Approximate values from a learned model for known or invented materials:

We ran ML-HSE06 + spin-orbit coupling on In0.125Ga0.875As0.8125P0.1875/InAs0.0625P0.9375 on In0.25Al0.75P(001) (remark: this method failed a lab check) and found that its conduction band offset of the second layer with respect to the first layer is -0.18 eV.